Properties predicted by machine learning for real and hypothetical materials (not first-principles results).

Within ML-HSE06 + SOC, GaSb₀.₈₁₂₅As₀.₁₈₇₅/AlSb₀.₁₈₇₅As₀.₈₁₂₅, coherently strained to (001)-oriented GaAs (remark: this method failed a lab check) is found to have a band offset CBM(AlAs₀.₈₁₂₅Sb₀.₁₈₇₅) − CBM(GaAs₀.₁₈₇₅Sb₀.₈₁₂₅) of -0.2 eV.
Within ML-HSE06 + SOC, Hg0.6875Zn0.1875Cd0.125S0.0625Te0.9375/Zn0.25Mg0.75Te on CdTe(001) (remark: this method failed a lab check) is found to have a band offset CBM(Zn₀.₂₅Mg₀.₇₅Te) − CBM(Hg₀.₆₈₇₅Zn₀.₁₈₇₅Cd₀.₁₂₅S₀.₀₆₂₅Te₀.₉₃₇₅) of 1.6 eV.
Within ML-HSE06 + SOC, In₀.₁₂₅Ga₀.₈₇₅As₀.₁₂₅Sb₀.₈₇₅/Ga₀.₂₅Al₀.₇₅Sb, coherently strained to (110)-oriented InAs (remark: this method failed a lab check) is found to have a band offset CBM(Al₀.₇₅Ga₀.₂₅Sb) − CBM(In₀.₁₂₅Ga₀.₈₇₅As₀.₁₂₅Sb₀.₈₇₅) of 0.6 eV.
InP/Mg₀.₁₈₇₅Zn₀.₈₁₂₅Se, coherently strained to (001)-oriented InP was studied in ML-HSE06 + SOC (remark: this method failed a lab check), where its band offset CBM(Zn₀.₈₁₂₅Mg₀.₁₈₇₅Se) − CBM(InP) equals 0.4 eV.